## Y(0001) on a Sc2Si2O7(111) substrate
ML-r2SCAN+rVV10 results
remark: this method failed a lab check
work of separation: 1.8 J/m²

## CuZn(110) on LiF(110) (rock salt structure)
ML-r2SCAN+rVV10 results
remark: this method failed a lab check
work of separation: 0.5 J/m²